Provenance: each value below was estimated by a machine-learned model emulating the named method, and none was calculated or measured. Some random noise has been added.

For Br on As's site next to C on As's site in zinc-blende AlAs (F-43m), the ML-predicted HSE06 pairing energy for neutral pair from neutral constituents (positive if bound) is about 1.70 eV.
The ML-predicted HSE06 data give the binding energy (positive if they attract) (between neutral defects) for interstitial vanadium next to interstitial Zn in HfSiO4 (I41/amd) as about -0.5 eV.
The ML-predicted HSE06 result for the binding energy (positive if they attract) (between neutral defects) of F on N's site next to S on N's site in wurtzite GaN (P63mc) is 0.5 eV.
Within the ML-predicted HSE06 approximation, the defect binding energy (pair and separate parts all uncharged, positive means bound) for substitutional sulfur on the Se site adjacent to the lithium-on-W substitution in ML WSe2 takes the value 0.54 eV.
Density functional theory with ML-predicted HSE06 puts the E_bind for neutral defects (energy released on pairing) for the complex formed by an interstitial cobalt atom and a phosphorus atom occupying a titanium lattice site in tetragonal strontium titanium oxide at 1.1 eV.
For a pair made of copper in an interstitial position and tungsten in an interstitial position (Cu_i–W_i) in h-BN, the binding energy of the complex (neutral defects, positive means attraction) expected from ML-predicted HSE06 is 1.2 eV.
For a system consisting of B on Ga's site next to interstitial Ni in β-Ga2O3 (C2/m), the ML-predicted HSE06 binding energy (positive if they attract) (between neutral defects) is about 1.2 eV.
For reference, the ML-predicted HSE06 E$_b$ (positive = bound) for neutral pair from neutral constituents for C on S's site next to interstitial O in 2H-MoS2 (P63/mmc) is 2.3 eV.
Question: For a pair made of a substitutional sodium impurity at the boron site and a boron vacancy in cubic boron arsenide (F4̄3m), what is the pairing energy (neutral pair from neutral constituents, > 0 is attractive) in ML-predicted HSE06? Answer: 2.9 eV.
System: a complex of C on the Si site and Fe on the Si site (CSi–FeSi) in quartz (SiO2) (P3221, trigonal); functional: ML-predicted HSE06; E_bind (isolated defects minus complex) for neutral defects: 1.65 eV.
The entry for Zr_i-H_O in cuprite Cu2O records the ML-predicted HSE06 pairing energy (> 0 is attractive) for neutral defects as 1.16 eV.
With exchange and correlation described by ML-predicted HSE06, the binding energy of the complex (neutral pair from neutral constituents, positive means attraction) for Au on Al's site next to Ti on Al's site in α-Al2O3 (R-3c) is 5.5 eV.
As for Ba(Zn)-Fe(Zn) in zincblende zinc monoselenide, the binding energy (positive if they attract) (between neutral defects) with ML-predicted HSE06 comes out at about 0.7 eV.
We report the ML-predicted HSE06 pairing energy for neutral pair from neutral constituents (positive = bound) for the complex formed by Cu replacing Al and Cr in an interstitial position (Cu_{Al}–Cr_{i}) in rhombohedral LAO (R-3c, No. 167) as 6.6 eV.
